Estimates, from a fitted model

Columns: ML-estimated index of refraction; ML-estimated low-frequency dielectric constant; ML-estimated Young's modulus [GPa]; ML-estimated highest phonon frequency [THz]; ML-estimated band gap [eV]
Rb2Cd2Cr3S12 2.5 9.7 31 14.5 1.57
Zr0.48Fe0.52O1.9 2.4 25.5 220 21.9 1.88
Ba4Mg5P6 2.9 16.5 74 9.56 1.66
InBi2S4I 3.4 42.3 46 8.78 1.47
Ca3Al2(SH)12 2.0 8.3 32 67.6 3.97
Ge0.6Sn0.4S 3.4 25.0 48 9.60 1.37
Ce0.93Gd0.07O2 2.4 23.5 210 15.2 3.18
Pd3(NdO3)4 2.7 16.4 190 18.9 1.41
K2Ca3V2O8(OH)2 1.8 8.8 71 51.2 3.67
Rb8Si3Cl2F26 1.4 4.90 25 23.8 6.62
tetragonal sulfur difluoride [No. 136] 1.5 4.13 15 23.5 4.25
Na5In3C3F17 1.4 6.5 31 34.9 4.88
KZnBr3(H2O)2 1.6 5.7 18 75.2 5.56
Cs5P5MnCl6O13 1.6 5.4 29 33.7 4.78
selenium hexafluoride 1.3 3.59 11 25.1 6.77
Mn3N2O6 [Pnnm] 1.8 9.1 60 35.3 3.08
Na4Li6SiSN4 2.0 10.6 90 25.0 2.92
LiBr0.3Cl0.7 1.7 11.9 48 6.85 8.10
Pb0.591Cd0.2659Zn0.0111Sr0.132F2 1.7 21.4 61 12.2 5.36
rubidium metatitanate 1.8 9.9 55 23.8 4.28
Ca3V3BrO10 1.9 10.0 79 27.9 2.80
K2WO6H4 1.6 6.1 28 75.2 4.71
MgHAsO4 1.7 6.9 120 58.6 5.48
K2MnTiF6 1.5 7.5 74 15.1 3.40
Rb4Nd3Fe5Mo2O20 2.2 20.0 110 24.2 1.88
Li0.2Na0.8F 1.3 5.9 76 10.3 11.06
Nd2Cu5F21 1.6 5.6 52 19.5 2.90
K2RbTeBr6Cl 1.9 8.8 16 7.02 2.32
Sm1.98Cu0.02O3 2.0 19.2 150 16.8 4.69
Fe2Te3H6S12 2.6 10.9 29 44.6 1.76
Rb3CrC6N6 1.6 5.5 23 64.1 3.75
hexagonal NaBe4AsO7 [No. 186] 1.6 7.1 160 33.1 6.03